trigonal CsRbThI2Br4 (space group P3) / ML-r2SCAN+U shifted to the HSE06 gap / refractive index at 589 nm (E ⊥ c) 1.85
orthorhombic K2AlP2 (space group Pmm2) / ML-r2SCAN / Eg (r2SCAN, no SOC) 1.09 eV
tetragonal C10H6CaN4O4 (space group I41/amd) / ML-r2SCAN+rVV10 and r2SCAN / maximum polar-mode LO frequency ωLO 3325 cm⁻¹
monoclinic LaPaP2N6 (space group C2/c) / ML-r2SCAN / predicted min. direct gap 2.10 eV